Surrogate-model predictions

estimated r2SCAN+rVV10 run on LaSF (001) (P4/nmm) with an InGaAs2 (001) (P-4m2) [zincblende (100)] overlayer finished: work of separation = 0.9 J/m²
estimated r2SCAN+rVV10 run on P4/mmm TiAl(101) on Fm-3m Au(110) finished: work of separation = 3.2 J/m²
estimated r2SCAN+rVV10 run on Fm-3m Pt(110) on R-3m RbLuSe2(10-11) (remark: this method failed a lab check: work of separation) finished: work of separation = 1.3 J/m²
estimated r2SCAN+rVV10 run on Ta2C (01−11) covered by Mg (0001) (remark: this method has passed no lab check, and failed one on pairs that react) finished: work of separation = 2.5 J/m²
estimated r2SCAN+rVV10 run on Pd4Se (100) (P-421c) with a LuRh2 (110) (Fd-3m) overlayer finished: work of separation = 3.8 J/m²
estimated r2SCAN+rVV10 run on SrMg (111) (Pm-3m) with a ZrSi (001) (Cmcm) overlayer finished: work of separation = 1.9 J/m²
estimated r2SCAN+rVV10 run on P63/m Nb3Se4(10-10) on Fm-3m ThN(100) finished: work of separation = 1.5 J/m²
estimated r2SCAN+rVV10 run on Fm-3m NdTe(100) on P21/m PbTi3O7(001) (remark: this method failed a lab check: work of separation) finished: work of separation = 1.5 J/m²
estimated r2SCAN+rVV10 run on ZnS (110) (F-43m) with a MgCu2 (100) (Fd-3m) overlayer (remark: this method failed a lab check: work of separation) finished: work of separation = 1.1 J/m²
estimated r2SCAN+rVV10 run on CaPtF6 (01-12) (R-3) with a GeO2 (10-10) (P3121) overlayer finished: work of separation = 1.5 J/m²
estimated r2SCAN+rVV10 run on SrAg5 (0001) (P6/mmm) with an YP (100) (Fm-3m) overlayer finished: work of separation = 1.3 J/m²
estimated r2SCAN+rVV10 run on Ta2C (0001) (P-3m1) with a Ni (111) (Fm-3m) overlayer finished: work of separation = 5.5 J/m²
estimated r2SCAN+rVV10 run on Fm-3m Ag(111) on Pnma HfSi(210) finished: work of separation = 2.2 J/m²
estimated r2SCAN+rVV10 run on Fd-3m LaRu2(100) on I-42d AgGaSe2(101) (remark: this method failed a lab check: work of separation) finished: work of separation = 2.3 J/m²
estimated r2SCAN+rVV10 run on R-3 CaSnO3(10-14) on I4mm Pb2ZrTiO6(110) [perovskite (100)] finished: work of separation = 1.6 J/m²
estimated r2SCAN+rVV10 run on Ta2N (10-10) (P-31m) with a Cu (110) (Fm-3m) overlayer finished: work of separation = 3.3 J/m²